Rough figures, taken from calculations and perturbed at random

Task: estimate the approximate HSE06 result for Ba at a Hf site paired with substitutional Y on the Hf sublattice in monoclinic HfO2.
Answer: complex binding energy with E_F at the conduction band's bottom -0.31 eV

Task: estimate the approximate HSE06 result for Ca on the Zr sublattice and Ga on the Zr sublattice on neighbouring sites in monoclinic ZrO2 in P21/c (remark: the host may rearrange around Ca_Zr–Ga_Zr(-1)).
Answer: energy of the -1/-3 transition above the valence band top 2.08 eV

Task: estimate the approximate HSE06 result for the Al_Ga-Ga_i complex in wurtzite GaN (remark: the host may rearrange around Al_Ga–Ga_i(+1)).
Answer: binding energy of the neutral pair 0.03 eV